ML estimates for real and hypothetical materials (not simulated directly)

a bilayer of TiTeS was studied in ML-r²SCAN+rVV10 (remark: this method failed a lab check), where its work of separation equals 0.319 J/m².
a bilayer of La2TeI2 was studied in ML-r²SCAN+rVV10 (remark: this method failed a lab check), where its work of separation equals 0.206 J/m².
a bilayer of HfGeSe was studied in ML-r²SCAN+rVV10 (remark: this method failed a lab check), where its work of separation equals 0.443 J/m².
Within ML-r²SCAN+rVV10, a bilayer of SrPS3 (remark: this method failed a lab check) is found to have a work of separation of 0.230 J/m².
Within ML-r²SCAN+rVV10, a bilayer of CrAgH2S6 (remark: this method failed a lab check) is found to have a work of separation of 0.312 J/m².
Within ML-r²SCAN+rVV10, a bilayer of GeSe2 (remark: this method failed a lab check) is found to have a work of separation of 0.262 J/m².
Within ML-r²SCAN+rVV10, a bilayer of NiBr2 (remark: this method failed a lab check) is found to have a work of separation of 0.220 J/m².
bilayer CoNiTe4 was studied in ML-r²SCAN+rVV10 (remark: this method failed a lab check), where its work of separation equals 0.713 J/m².
Within ML-r²SCAN+rVV10, a bilayer of FeCl2O4 (remark: this method failed a lab check) is found to have a work of separation of 0.284 J/m².
Within ML-r²SCAN+rVV10, a bilayer of CdSO3 (remark: this method failed a lab check) is found to have a work of separation of 0.368 J/m².
Within ML-r²SCAN+rVV10, a bilayer of LuAgP2Se6 (remark: this method failed a lab check) is found to have a work of separation of 0.256 J/m².
Within ML-r²SCAN+rVV10, a bilayer of ZrCu2Se4 (remark: this method failed a lab check) is found to have a work of separation of 0.357 J/m².
Within ML-r²SCAN+rVV10, bilayer BiOI (remark: this method failed a lab check) is found to have a work of separation of 0.270 J/m².
Within ML-r²SCAN+rVV10, a bilayer of SbAsO3 (remark: this method failed a lab check) is found to have a work of separation of 0.358 J/m².
a bilayer of TaCrS4 was studied in ML-r²SCAN+rVV10 (remark: this method failed a lab check), where its work of separation equals 0.324 J/m².
Within ML-r²SCAN+rVV10, a bilayer of SiAs2 (remark: this method failed a lab check) is found to have a work of separation of 0.291 J/m².
Within ML-r²SCAN+rVV10, a bilayer of AlS (remark: this method failed a lab check) is found to have a work of separation of 0.225 J/m².
Within ML-r²SCAN+rVV10, a bilayer of CrCu2Se4 (remark: this method failed a lab check) is found to have a work of separation of 0.354 J/m².
Within ML-r²SCAN+rVV10, bilayer ScTe2As (remark: this method failed a lab check) is found to have a work of separation of 0.341 J/m².
two-layer CdIn2S4 (bulk space group 160) was studied in ML-r²SCAN+rVV10 (remark: this method failed a lab check), where its work of separation equals 0.435 J/m².
Within ML-r²SCAN+rVV10, a bilayer of CdTe (remark: this method failed a lab check) is found to have a work of separation of 0.273 J/m².
a bilayer of NbTe2 was studied in ML-r²SCAN+rVV10 (remark: this method failed a lab check), where its work of separation equals 0.452 J/m².
a bilayer of LuS3 was studied in ML-r²SCAN+rVV10 (remark: this method failed a lab check), where its work of separation equals 0.353 J/m².